ML estimates (not simulated directly)

Within ML-DFT-r2SCAN, CuAgBa₂Se₂F₂ (P4̄m2) is found to have a predicted logarithmic volume derivative of the minimum direct bandgap of -3.64 eV.